Compound & Symmetry & Case & Functional & Remark & E_form (mid-gap Fermi level, growth conditions favoring the defect) [eV] \\
\hline
orthorhombic As4 Se3 & Pnma & carbon in an interstitial position & an ML model of the study of a defect (r2SCAN+rVV10, against HSE06's band edges) & further charges may be stable & 3.29 \\